rhombohedral Ca3(AlO3)2 (R-3c), (10-11) facet, from the bulk band edges / ML-r2SCAN meta-GGA / ionization potential 5.10 eV
tetragonal Y5Ni4Au (P4/mmm) / ML-r2SCAN meta-GGA / shear modulus 35.4 GPa
cubic InP (F-43m), sodium on the indium site (Na_In) / an ML model of the study of a defect (r2SCAN, against HSE06's band edges) (remark: further charges may be stable) / defect's formation energy in mid-gap, under the growth that favours it 2.42 eV
Te in Cu at 750 K / ML-r2SCAN meta-GGA / free energy of segregation to grain boundaries -0.92 eV